Q: What does ML-r²SCAN give for Zn3Si(110) [#15]?
A: The surface energy is 0.58 J/m2.

Q: What does ML-r²SCAN give for Sc12C5S(010) [#12]?
A: The surface energy is 1.30 J/m2.